amorphous Bi59La41 oxide | ML-r²SCAN+rVV10 (remark: a learned potential made the glass) | energy of formation ΔEf: -2.3 eV per atom
amorphous Zn78Sn22 oxide | ML-r²SCAN+rVV10 (remark: a learned potential made the glass) | energy of formation ΔEf: -1.6 eV per atom
B26Co25Fe39Zr10 metallic glass | ML-r²SCAN (remark: a learned potential made the glass) | energy of formation ΔEf: -0.1 eV per atom
a-Ge₂₉.₈Sr₅.₃O₆₄.₉ | ML-r²SCAN+rVV10 (remark: a learned potential made the glass) | energy of formation ΔEf: -1.9 eV per atom
a-Sn₂₇.₆In₄Ta₂O₆₆.₃ | ML-r²SCAN+rVV10 (remark: a learned potential made the glass) | energy of formation ΔEf: -1.8 eV per atom
amorphous GaBiB alloy (atomic ratio Ga:Bi:B = 68:9:23) | ML-r²SCAN (remark: a learned potential made the glass) | energy of formation ΔEf: 0.2 eV per atom
amorphous Ta42La37Li12Si9 oxide | ML-r²SCAN+rVV10 (remark: a learned potential made the glass) | energy of formation ΔEf: -3.3 eV per atom
a-Si₂₁.₉Al₁₁.₆Ca₉.₄O₃₀.₃N₂₆.₈ | ML-r²SCAN+rVV10 (remark: a learned potential made the glass) | energy of formation ΔEf: -2.2 eV per atom
a-Al₁₅.₉Ti₁₃.₃Mg₅.₇Hf₃O₆₂.₁ | ML-r²SCAN+rVV10 (remark: a learned potential made the glass) | energy of formation ΔEf: -3.3 eV per atom
amorphous Zr22Si11Se47Te20 | ML-r²SCAN+rVV10 (remark: a learned potential made the glass) | energy of formation ΔEf: -0.7 eV per atom
a-La₂₆.₅Ta₅.₉Ti₄.₄O₆₃.₂ | ML-r²SCAN+rVV10 (remark: a learned potential made the glass) | energy of formation ΔEf: -3.6 eV per atom
a-In₁₄.₁Zn₁₃.₇Sn₁₂.₅O₅₉.₈ | ML-r²SCAN+rVV10 (remark: a learned potential made the glass) | energy of formation ΔEf: -1.7 eV per atom
amorphous Si64P10Ta11Zr15 | ML-r²SCAN (remark: a learned potential made the glass) | energy of formation ΔEf: -0.1 eV per atom
a-AlTeSe (atomic ratio Al:Te:Se = 36:16:48) | ML-r²SCAN+rVV10 (remark: a learned potential made the glass) | energy of formation ΔEf: -0.7 eV per atom
a-Nb₂₆.₁Ti₂.₉O₇₁ | ML-r²SCAN+rVV10 (remark: a learned potential made the glass) | energy of formation ΔEf: -2.9 eV per atom
a-NaH (atomic ratio Na:H = 92:8, 2.633 g/cc) | ML-r²SCAN+rVV10 (remark: a learned potential made the glass) | energy of formation ΔEf: 0.1 eV per atom